Values estimated by a neural network (not simulated directly).

Crystal & Functional & Remark & Work of separation [J m⁻²] \\
\hline
Cmcm CaTi2O4(001) on I-42d CuAlSe2(101) & ML-r2SCAN+rVV10 & this method failed a lab check & 1.31 \\
hexagonal Nb$_2$AlC(0001)/trigonal SrZn$_2$P$_2$(0001) interface & ML-r2SCAN+rVV10 & this method failed a lab check & 2.84 \\
pyrite-type palladium diarsenide (110)/sillenite-type bismuth silicon oxide (110) interface & ML-r2SCAN+rVV10 & this method failed a lab check & 0.70 \\
trigonal MgAl$_2$C$_2$(10$\bar{1}$1)/rhombohedral RbNdS$_2$(0001) interface & ML-r2SCAN+rVV10 & this method failed a lab check & 0.14 \\
tetragonal Cu$_2$HgSiTe$_4$(001)/fcc copper(100) interface & ML-r2SCAN+rVV10 & this method failed a lab check & 1.50 \\
hexagonal molybdenum monocarbide (10$\bar{1}$0)/pyroxene-type BiGaO$_3$(001) interface, fit 2 & ML-r2SCAN+rVV10 & this method failed a lab check & 1.27 \\
GdFeO3-type SRO(010)/tetragonal barium titanate (100) interface & ML-r2SCAN+rVV10 & this method failed a lab check & 3.18 \\
rhombohedral indium fluoride (01$\bar{1}$2)/tetragonal barium titanate (100) interface & ML-r2SCAN+rVV10 & this method failed a lab check & 1.14 \\
Imma BaAg2(121) on R-3m MgCN2(11-20) & ML-r2SCAN+rVV10 & this method failed a lab check & 0.67 \\
Fm-3m NaI(100) on R-3m Bi2Te3(0001) & ML-r2SCAN+rVV10 & this method failed a lab check & 0.22 \\
rhombohedral aluminum fluoride (01$\bar{1}$2)/orthorhombic disilicon dinitride oxide (010) interface & ML-r2SCAN+rVV10 & this method failed a lab check & 1.83 \\
face-centered cubic gold(110)/face-centered cubic gold(110) interface, fit 3 & ML-r2SCAN+rVV10 & this method failed a lab check & 2.54 \\